Estimated by a model fitted to DFT

Compound, Method, Remark, Work of separation [J/m^2]
IrGe4 (10-11) [P3121] on a GaN (100) [F-43m] substrate, estimated r²SCAN+rVV10, this method failed a lab check: work of separation, 3.42
BaPd (111) [Cmcm] on a Ni3Sn4 (100) [C2/m] substrate, estimated r²SCAN+rVV10, -, 2.09
Cu3Al (100) [Pmmn] on a NbGe2 (0001) [P6222] substrate, estimated r²SCAN+rVV10, -, 3.01
YRh2 (110) [Fd-3m] on a Nb (110) [Im-3m] substrate, estimated r²SCAN+rVV10, -, 4.39
AgAuF4 (100) [I4/mcm] on a CuAlO2 (10-10) [P63/mmc] substrate, estimated r²SCAN+rVV10, -, 1.3
LaSb (100) [Fm-3m] on a HfPdSn (100) [F-43m] substrate, estimated r²SCAN+rVV10, this method failed a lab check: work of separation, 2.15
Ti5Al2C3 (0001) [R-3m] on an InF3 (0001) [R-3c] substrate, estimated r²SCAN+rVV10, this method failed a lab check: work of separation, 5.26
Nb3Te (110) [Pm-3n] on an Y2O3 (110) [Ia-3] substrate, estimated r²SCAN+rVV10, this method failed a lab check: work of separation, 2.05
Cr5B3 (001) [I4/mcm] on a SrO (100) [Fm-3m] substrate, estimated r²SCAN+rVV10, this method failed a lab check: work of separation, 1.65
ScAs (100) [Fm-3m] on a Ge (100) [Fd-3m] substrate, estimated r²SCAN+rVV10, this method failed a lab check: work of separation, 1.42
Au (001)/NbB (010), estimated r²SCAN+rVV10, "this method has passed no lab check, and failed one on pairs that react", 3.8
GaAs (100) [F-43m] on a HfO2 (001) [P42/nmc] substrate, estimated r²SCAN+rVV10, -, 0.54
Pm-3m ZrRu(110) on Fm-3m Mg2Si(110), estimated r²SCAN+rVV10, this method failed a lab check: work of separation, 2.98
Hf3Al3C5 (0001) [P63/mmc] on a FeNi3 (111) [Pm-3m] substrate, estimated r²SCAN+rVV10, -, 3.73
Ti2AlC (0001) [P63/mmc] on a CaMg2N2 (0001) [P-3m1] substrate, estimated r²SCAN+rVV10, this method failed a lab check: work of separation, 1.32
Fd-3m YNi2(110) on Pm-3m BaZrO3(110), estimated r²SCAN+rVV10, this method failed a lab check: work of separation, 1.84
ScNi2 (111) [Fd-3m] on a LaOCl (001) [P4/nmm] substrate, estimated r²SCAN+rVV10, this method failed a lab check: work of separation, 0.57
YPt3 (110) [Pm-3m] on a Ti3AlC (100) [Pm-3m] substrate, estimated r²SCAN+rVV10, -, 5.09
NaCl (100) [Fm-3m] on a CdSe (100) [F-43m] substrate, estimated r²SCAN+rVV10, -, 0.26
PdCoO2 (01-15) [R-3m] on a TaGe2 (0001) [P6222] substrate, estimated r²SCAN+rVV10, -, 2.95
CoSi2 (110) [Fm-3m] on a Fe3C (010) [Pnma] substrate, estimated r²SCAN+rVV10, -, 4.21
PaN (100) [Fm-3m] on a W2C (111) [Pbcn] substrate, estimated r²SCAN+rVV10, -, 3.5
GdTaO4 (001) [P2/c] on a ThO2 (110) [Fm-3m] substrate, estimated r²SCAN+rVV10, -, 1.26
LiPb (10-11) [R-3m] on a PtS2 (0001) [P-3m1] substrate, estimated r²SCAN+rVV10, this method failed a lab check: work of separation, 1.12